Q: What does ML-r2SCAN give for Sc₃Cu₃TeSeS₄ [P1] (T = 300 K)?
A: The phonon thermal conductivity of the isotopically pure crystal is 2.02 W/mK.

Task: estimate the ML-r2SCAN result for Ge₈Se₇S [Cc].
Answer: electronic part of the relative permittivity at the r²SCAN level 12.8

Task: estimate the ML-r2SCAN+rVV10 result for cubic SrS(100) on orthorhombic KNbO₃(010) (remark: this method failed a lab check).
Answer: ideal work of separation 0.54 J/m²

Q: What does ML-r2SCAN+rVV10 give for In4Cu4Pt3Rh2Pb [I4/mcm]?
A: The G is 46.6 GPa.